1. CdAc2O4 in Fd-3m: ML-r2SCAN meta-GGA hole density-of-states effective mass 7.2 mₑ
2. Ag2Ge(BO3)2 in C2/m: ML-r2SCAN meta-GGA hole density-of-states effective mass 5.1 mₑ
3. GaAl2ScO6 in R3: ML-r2SCAN+U hole density-of-states effective mass 8.3 mₑ
4. Cs2ReCl6 in Fm-3m: ML-r2SCAN+rVV10 hole density-of-states effective mass 5.8 mₑ
5. C18H16N4Pt in C2/c: ML-r2SCAN+rVV10 hole density-of-states effective mass 8.7 mₑ
6. TlCaCo2Br8 in P-1: ML-r2SCAN+U+rVV10 hole density-of-states effective mass 5.3 mₑ
7. H2SeO4 in P212121: ML-r2SCAN+rVV10 hole density-of-states effective mass 9.9 mₑ
8. K7Tb3NdScTe11 in P2_1: ML-r2SCAN+rVV10 hole density-of-states effective mass 1.01 mₑ
9. RbPbSbO4 in P-1: ML-r2SCAN meta-GGA hole density-of-states effective mass 8.5 mₑ
10. UWO6 in P4: ML-r2SCAN+U hole density-of-states effective mass 4.8 mₑ
11. Sr2ZrZnW3S11 in Cmc2_1: ML-r2SCAN meta-GGA hole density-of-states effective mass 2.23 mₑ
12. NaCa6O4(AsO4)4 in P-1: ML-r2SCAN meta-GGA hole density-of-states effective mass 10.8 mₑ